ML-r2SCAN meta-GGA predicts that the TiRh3–ZnS(001) interface has an interfacial energy of 0.50 J/m².
ML-r2SCAN+rVV10 predicts that FrCsLiTlP2 [P-1, #2] has an estimated band gap of 0.89 eV.
ML-r2SCAN+rVV10 with HSE06 band edges predicts that a Ho2O3(110) (Ia-3)/TiO2(101) (P42/mnm) junction (remark: 4f levels left out) has a hole barrier from Ho2O3 into TiO2 of -0.54 eV.
ML-r2SCAN with HSE06 band edges gives the SrGe–SiGe(100) interface (remark: this method failed a lab check) an Ec − EF at the interface of 0.61 eV.